Surrogate-model predictions

With surrogate r2SCAN+rVV10, we obtain for As(0001) (R-3m) covered by TiSi(001) (Pnma) an ideal work of separation (W_sep) of 1.44 J m⁻². Calculations on CaO2(001) (I4/mmm) covered by NdPO4(010) (P21/c) with surrogate r2SCAN+rVV10 yield an ideal work of separation (W_sep) of 0.52 J m⁻². Calculations on ZnTiO3(10-14) (R-3) covered by Au(100) (Fm-3m) with surrogate r2SCAN+rVV10 (remark: this method failed a lab check: work of separation) yield an ideal work of separation (W_sep) of 0.72 J m⁻². With surrogate r2SCAN+rVV10, we obtain for MgH2(110) (P42/mnm) covered by IrGe(101) (Pnma) (remark: this method failed a lab check: work of separation) an ideal work of separation (W_sep) of 1.4 J m⁻².